Output of a DFT surrogate for real and hypothetical materials (not first-principles results):

According to ML-HSE, C on the Y site in rhombohedral YBe3P3 (R-3, no. 148) (remark: further charges may be stable) has an acceptor ionization energy (0/-) of 0.52 eV.

According to ML-HSE, C on the O site in tetragonal lanthanum oxide fluoride (LaOF) (P4/nmm, no. 129) (remark: further charges may be stable) has an acceptor ionization energy (0/-) of 3.38 eV.

At the ML-r2SCAN with HSE06 band edges level, N on the O site in hexagonal dilithium peroxide (Li2O2) (P-62m, no. 189) (remark: further charges may be stable) shows an acceptor ionization energy (0/-) of 3.05 eV.

According to ML-DD-RSH-CAM, a Li monovacancy in tetragonal LiSeS (I-42m, no. 121) (remark: further charges may be stable) has an acceptor ionization energy (0/-) of 0.67 eV.

According to ML-HSE, a H interstitial defect in rhombohedral Y6WO12 (R-3, no. 148) (remark: further charges may be stable) has an acceptor ionization energy (0/-) of 3.99 eV.

At the ML-r2SCAN+rVV10 with HSE06 band edges level, Ba on the Cs site in orthorhombic CuP2Cs (Pbca, no. 61) (remark: further charges may be stable) shows an acceptor ionization energy (0/-) of 1.47 eV.

At the ML-HSE level, Te on the Br site in orthorhombic Na2BeBr4 (Pnma, no. 62) (remark: further charges may be stable) shows an acceptor ionization energy (0/-) of 2.78 eV.

According to ML-DD-RSH-CAM, P on the O site in tetragonal tungsten tetrabromide oxide (WOBr4) (I4, no. 79) (remark: further charges may be stable) has an acceptor ionization energy (0/-) of 1.69 eV.

According to ML-HSE, Fe on the Nb site in 1:2 ordered perovskite barium magnesium niobium oxide (remark: further charges may be stable) has an acceptor ionization energy (0/-) of 1.25 eV.

According to ML-HSE, In vacancy in Ba2InAlO5 (Imma) (remark: further charges may be stable) has an acceptor ionization energy (0/-) of 0.80 eV.

According to ML-HSE, a N-on-Tl antisite in monoclinic TlAl3N4 (Cm, no. 8) (remark: further charges may be stable) has an acceptor ionization energy (0/-) of 2.01 eV.

According to ML-r2SCAN with HSE06 band edges, Al on the Hf site in cubic Hf3GeO8 (P-43m, no. 215) (remark: further charges may be stable) has an acceptor ionization energy (0/-) of 1.18 eV.

According to ML-DD-RSH-CAM, a N monovacancy in orthorhombic Zn8B5N10I (Imma, no. 74) (remark: further charges may be stable) has an acceptor ionization energy (0/-) of 4.11 eV.

According to ML-r2SCAN with HSE06 band edges, a Si monovacancy in triclinic CaHgSi2Sb4 (P-1, no. 2) (remark: further charges may be stable) has an acceptor ionization energy (0/-) of 0.28 eV.

According to ML-HSE, As on the Te site in rhombohedral Bi3SbTe6 (R-3m, no. 166) (remark: further charges may be stable) has an acceptor ionization energy (0/-) of 0.00 eV.

At the ML-DD-RSH-CAM level, Ti on the Ge site in monoclinic Sr2AlGeP (P2_1/m, no. 11) (remark: further charges may be stable) shows an acceptor ionization energy (0/-) of 0.55 eV.

At the ML-r2SCAN+rVV10 with HSE06 band edges level, Si on Al's site in Ag2GaAlSe4 (I-4) (remark: further charges may be stable) shows an acceptor ionization energy (0/-) of 1.92 eV.

According to ML-HSE, Bi on the O site in trigonal BaCa2MgSi2O8 (P-3, no. 147) (remark: further charges may be stable) has an acceptor ionization energy (0/-) of 3.98 eV.

According to ML-r2SCAN+rVV10 with HSE06 band edges, a Te-on-Cd antisite in monoclinic Cd2TeSe (Cm, no. 8) (remark: further charges may be stable) has an acceptor ionization energy (0/-) of 1.26 eV.

At the ML-HSE level, Gd on the Al site in monoclinic aluminum(III) oxide (Al2O3) (C2/m, no. 12) (remark: further charges may be stable; 4f levels left out) shows an acceptor ionization energy (0/-) of 6.46 eV.

According to ML-DD-RSH-CAM, a Cu-on-Ca antisite in monoclinic Ca2CuWO6 (P2_1/c, no. 14) (remark: further charges may be stable) has an acceptor ionization energy (0/-) of 3.61 eV.

At the ML-r2SCAN with HSE06 band edges level, N vacancy in MgGeN2 (I-42d) (remark: further charges may be stable) shows an acceptor ionization energy (0/-) of 3.26 eV.

According to ML-HSE, N on the Se site in monoclinic silicon(IV) selenide (SiSe2) (P2_1/c, no. 14) (remark: further charges may be stable) has an acceptor ionization energy (0/-) of 0.79 eV.

At the ML-HSE level, Be on the B site in hexagonal CuBO2 (P6_3/mmc, no. 194) (remark: further charges may be stable) shows an acceptor ionization energy (0/-) of 0.31 eV.

According to ML-HSE, a Sb monovacancy in monoclinic Ba3Sb2Se7 (P2_1/c, no. 14) (remark: further charges may be stable) has an acceptor ionization energy (0/-) of 0.94 eV.

At the ML-r2SCAN with HSE06 band edges level, Li on Ca's site in Ba2CaTeO6 (Fm-3m) (remark: further charges may be stable) shows an acceptor ionization energy (0/-) of 0.89 eV.

According to ML-HSE, Nb on W's site in Cu2WO4 (P-1) (remark: further charges may be stable) has an acceptor ionization energy (0/-) of 0.65 eV.

According to ML-HSE, Fe on the Al site in monoclinic GaAl7N8 (Cm, no. 8) (remark: further charges may be stable) has an acceptor ionization energy (0/-) of 3.20 eV.

According to ML-HSE, a Sb monovacancy in cubic TbPdSb (F-43m, no. 216) (remark: further charges may be stable; 4f levels left out) has an acceptor ionization energy (0/-) of 0.36 eV.

According to ML-DD-RSH-CAM, interstitial O in triclinic NaSiBO4 (P1, no. 1) (remark: further charges may be stable) has an acceptor ionization energy (0/-) of 5.56 eV.

At the ML-r2SCAN+rVV10 with HSE06 band edges level, Li on Cd's site in Cd3SeS2 (Fdd2) (remark: further charges may be stable) shows an acceptor ionization energy (0/-) of 0.19 eV.

According to ML-r2SCAN with HSE06 band edges, P on the S site in monoclinic Zn2TeS (Cm, no. 8) (remark: further charges may be stable) has an acceptor ionization energy (0/-) of 0.09 eV.